Approximate values from a learned model for real and hypothetical materials (not simulated directly)

Crystal; Method; ρ_mass [g/cm^3]
GeSbSeS glass (atomic ratio Ge:Sb:Se:S = 26:19:15:40); an ML model of a learned potential; 3.97
GeAsTeSe glass (atomic ratio Ge:As:Te:Se = 13:43:10:34); an ML model of a learned potential; 4.47
amorphous Ga17Te74Se9; an ML model of a learned potential; 5.44
amorphous As96Al4 oxide; an ML model of a learned potential; 3.49
SiAsSe glass (atomic ratio Si:As:Se = 9:28:63); an ML model of a learned potential; 3.89
amorphous Al36Ti32Se32 oxynitride with 37% N; an ML model of a learned potential; 3.95
Ge25.8Al6.5Ti2.1O65.6 glass; an ML model of a learned potential; 3.17
amorphous Si45Mg29Al26 oxide; an ML model of a learned potential; 2.57
GeSe glass (atomic ratio Ge:Se = 33:67); an ML model of a learned potential; 3.93
amorphous Ge20Si11Sb5Se56Te8; an ML model of a learned potential; 4.09
Al15.1Si11.8Y5.5Ti4.4O63.2 glass; an ML model of a learned potential; 3.12
Si28.8Sr3.9Mg2.8O64.4 glass; an ML model of a learned potential; 2.51
amorphous Ge18Si23Te59; an ML model of a learned potential; 4.58
amorphous Al20Ge10Se64S6; an ML model of a learned potential; 3.74
Si29.7Sr7.4O55.4N7.6 glass; an ML model of a learned potential; 2.83
GeSiAsSe glass (atomic ratio Ge:Si:As:Se = 9:9:27:55); an ML model of a learned potential; 3.90